Provenance: each value below was estimated by a machine-learned model emulating the named method, and none was calculated or measured. Some random noise has been added.

For the binding energy (positive if they attract) (between neutral defects) of the Al–Cu complex (Al_i–Cu_i) in 2H-Se2W, surrogate HSE06 hybrid DFT yields 0.91 eV.
The value we adopt for the surrogate r2SCAN meta-GGA interfacial work of separation of the tungsten(110)/silica(101) (α-cristobalite structure) interface after the addition of 7.3 atoms of N per square nanometre (remark: not checked against measurements) is about 0.2 J m-2.
Applied to interstitial B in the interfacial region of LaIr2/silicon(110) (remark: an idealized interface), surrogate r2SCAN meta-GGA gives the segregation energy (dopant energy at the best interface site minus that inside the semiconductor) as -3.6 eV.
According to surrogate HSE06 hybrid DFT, the neutral-interstitial binding energy for interstitial H bound to the vacancy-centred Bi2V cluster in silicon-I equals 2.5 eV.
